Q: What does ML-BEEF-vdW, on RPBE's structures give for the (101̄1) hexagonal ScNi₄Zn surface in P6̄m2?
A: The adsorption energy of H by BEEF-vdW is -0.7 eV.